Output of a DFT surrogate for materials that may not exist (not simulated directly)

La3BiS3 (R3c), neutral S vacancy, S-rich; ML-r2SCAN meta-GGA; defect formation energy 4.48 eV